Neural-network predictions for materials that may not exist (not first-principles results).

With ML-r2SCAN+rVV10 with HSE06 band edges, we obtain for the rock salt-type NaCl(001)/Ni(111) interface an electron Schottky barrier of 2.73 eV. Calculations on the scheelite-type LiYF4(101)/Cu(001) interface with ML-r2SCAN+rVV10 with HSE06 band edges yield an electron Schottky barrier of 4.00 eV. With ML-r2SCAN+rVV10 with HSE06 band edges, we obtain for the Ca-terminated orthorhombic perovskite-type CaZrO3(010)/Tl(0001) interface an electron Schottky barrier of 2.17 eV. With ML-r2SCAN+rVV10 with HSE06 band edges, we obtain for Zn(0001) on CdF2(111) (fluorite structure) an electron Schottky barrier of 0.28 eV. Calculations on the lithium niobate-type LiNbO3(11−20)/Ag(001) interface with ML-r2SCAN+rVV10 with HSE06 band edges yield an electron Schottky barrier of 0.69 eV. With ML-r2SCAN+rVV10 with HSE06 band edges, we obtain for the B-type pentoxide-type Ta2O5(111)/Ti(0001) interface an electron Schottky barrier of 0.57 eV. With ML-r2SCAN+rVV10 with HSE06 band edges, we obtain for the rock salt-type LiCl(001)/AgMg(110) interface an electron Schottky barrier of 3.43 eV. With ML-r2SCAN+rVV10 with HSE06 band edges, we obtain for Pb(111) on CaF2(110) (fluorite structure) an electron Schottky barrier of 4.30 eV. Calculations on the lithium niobate-type LiTaO3(10−10)/Pb(111) interface with ML-r2SCAN+rVV10 with HSE06 band edges yield an electron Schottky barrier of 1.11 eV. With ML-r2SCAN+rVV10 with HSE06 band edges, we obtain for Ag(001) on Ga2O3(100) (β-gallia structure) an electron Schottky barrier of 0.35 eV. With ML-r2SCAN+rVV10 with HSE06 band edges, we obtain for the M′-fergusonite-type YTaO4(−111)/Pd(111) interface an electron Schottky barrier of 2.48 eV. Calculations on the fluorite-type CdF2(111)/Ni(111) interface with ML-r2SCAN+rVV10 with HSE06 band edges yield an electron Schottky barrier of 0.55 eV. Calculations on Ti(0001) on Ta3N5(011) (pseudobrookite structure) with ML-r2SCAN+rVV10 with HSE06 band edges yield an electron Schottky barrier of 0.19 eV. With ML-r2SCAN+rVV10 with HSE06 band edges, we obtain for the cubic perovskite-type KTaO3(110)/Sn(100) interface an electron Schottky barrier of -0.53 eV. Calculations on the C(111) (diamond type)/Rh(001) interface with ML-r2SCAN+rVV10 with HSE06 band edges yield an electron Schottky barrier of 4.04 eV. Calculations on the olivine-type BeAl2O4(100)/V(110) interface with ML-r2SCAN+rVV10 with HSE06 band edges yield an electron Schottky barrier of 4.19 eV. Calculations on V(110) on AlN(11−20) (wurtzite structure) with ML-r2SCAN+rVV10 with HSE06 band edges yield an electron Schottky barrier of 2.45 eV. With ML-r2SCAN+rVV10 with HSE06 band edges, we obtain for the wurtzite-type GaN(11−20)/Pd(001) interface an electron Schottky barrier of 1.63 eV. Calculations on the rock salt-type KCl(001)/Ir(001) interface with ML-r2SCAN+rVV10 with HSE06 band edges yield an electron Schottky barrier of 3.19 eV. With ML-r2SCAN+rVV10 with HSE06 band edges, we obtain for the rock salt-type KBr(001)/Ag(001) interface an electron Schottky barrier of 2.16 eV. With ML-r2SCAN+rVV10 with HSE06 band edges, we obtain for Pt(001) on CaF2(110) (fluorite structure) an electron Schottky barrier of 5.38 eV. Calculations on the scheelite-type CaWO4(112)/Au(001) interface with ML-r2SCAN+rVV10 with HSE06 band edges yield an electron Schottky barrier of 1.97 eV. With ML-r2SCAN+rVV10 with HSE06 band edges, we obtain for the M′-fergusonite-type YTaO4(010)/Au(111) interface an electron Schottky barrier of 1.93 eV. Calculations on the zabuyelite-type Li2CO3(001)/Zn(0001) interface with ML-r2SCAN+rVV10 with HSE06 band edges yield an electron Schottky barrier of 3.57 eV.